Machine-learned estimates follow: all values approximate what the named method would give, and none is a calculation or measurement. Some random noise has been added.

For LaGe on Si(001) with Sn occupying one Si site at the interface (remark: an idealized interface), we find the ML-predicted r2SCAN segregation energy (negative when the best interface site is more stable than a site inside the semiconductor) to be -0.84 eV.
In the ML-predicted r2SCAN description of the Al interstitial at the SiGe(110) face beneath a layer of PtSi (remark: an idealized interface), the segregation energy (dopant energy at the best interface site minus that inside the semiconductor) is about -3.3 eV.
This section concerns substitutional Zn on the Si site at the plane of contact between Al and Si(111) (remark: an idealized interface), whose interfacial segregation energy (energy at the preferred interface site, taking the semiconductor interior as zero) in ML-predicted r2SCAN is -1.4 eV.
Evaluating the interfacial segregation energy (energy at the preferred interface site, taking the semiconductor interior as zero) for one Se atom in place of a host Si atom at the plane of contact between LaSi2 and SiGe(110) (remark: an idealized interface) with ML-predicted r2SCAN gives -3.65 eV.
If you need the interface segregation energy (referenced to the dopant inside the semiconductor, negative if the best interface site attracts it) for a single P atom replacing Si in the interfacial region of RuO2/SiGe(110) (remark: an idealized interface), ML-predicted r2SCAN gives -1.1 eV.
Entry for one Mo atom in an interstitial position placed at the PdSi-on-Si(110) interface (remark: an idealized interface): ML-predicted r2SCAN best-site segregation energy (interface minus semiconductor interior) = -1.5 eV.
The ML-predicted r2SCAN data give the interfacial segregation energy (energy at the preferred interface site, taking the semiconductor interior as zero) for Co at an interstitial site at the interface that Si(111) forms with Cu (remark: an idealized interface) as -1.51 eV.
ML-predicted r2SCAN puts the segregation energy (final minus initial energy as the dopant leaves the semiconductor interior for the best interface site) for the PtZn (relaxed from COD 1522602)/SiGe(110) interface with Se on a host lattice site (remark: an idealized interface) at -1.1 eV.
The table lists the ML-predicted r2SCAN dopant segregation energy (positive if the dopant prefers the semiconductor interior to every interface site) for the C_i defect in the interfacial region of ErSi/Si(110) (remark: an idealized interface) as -2.1 eV.
At the ML-predicted r2SCAN level, the interface segregation energy for interstitial O at the junction of TiPdGe and SiGe(001) (remark: an idealized interface) is -1.1 eV.
[ML-predicted r2SCAN] The energy of segregation (dopant at the optimal interface site minus dopant in the semiconductor) for substitutional N at the plane of contact between NiP3 and Si(110) (remark: an idealized interface) is about -2.15 eV.
ML-predicted r2SCAN predicts the segregation energy for the Cu_i defect at the junction of amorphous HfTiO4 and Si(001) (remark: an idealized interface; a learned potential made the glass) to be 0.13 eV.
With exchange and correlation described by ML-predicted r2SCAN, the segregation energy (energy change on moving the dopant from inside the semiconductor to its most stable interface site) for interstitial Ni where Sc5Si3 meets SiGe(001) (remark: an idealized interface) is -1.8 eV.
